Rough figures, taken from calculations and perturbed at random

Calculations on a complex of Si in place of one Hf atom and a missing O atom in monoclinic HfO2 [P21/c] with approximate HSE06 yield a thermodynamic charge transition level (0/-1) from the valence band of 4.35 eV.